Estimated by a model fitted to DFT

Task: estimate the ML-HSE06 result for Sc on Hf's site next to Si on Hf's site in monoclinic HfO2 (remark: shallow levels aren't counted).
Answer: E(+1/0) − E_VBM 0.5 eV